Properties predicted by machine learning (not first-principles results):

We ran ML-DFT (r2SCAN) on Ti2N in I41/amd and found that its frequency of the highest phonon mode is 650 cm⁻¹.
When ordered K1.5Li0.5MoO4 in No. 15 is calculated with ML-DFT (r2SCAN), the frequency of the highest phonon mode is 935 cm⁻¹.
When In2MgTe4 in No. 66 is calculated with ML-r2SCAN+rVV10, the frequency of the highest phonon mode is 246 cm⁻¹.
We ran ML-DFT (r2SCAN) on CuZn2AlTe4 in R3m and found that its frequency of the highest phonon mode is 327 cm⁻¹.
When Bi2Se2Te in No. 160 is calculated with ML-r2SCAN+rVV10, the frequency of the highest phonon mode is 173 cm⁻¹.
We ran ML-r2SCAN+rVV10 on Bi3La8Sb5Te3S2 in No. 82 and found that its frequency of the highest phonon mode is 234 cm⁻¹.
We ran ML-r2SCAN+rVV10 on Hg3PtSe2Cl6 in P21/c and found that its frequency of the highest phonon mode is 326 cm⁻¹.
We ran ML-DFT (r2SCAN) on FeTcB3 in No. 63 and found that its frequency of the highest phonon mode is 878 cm⁻¹.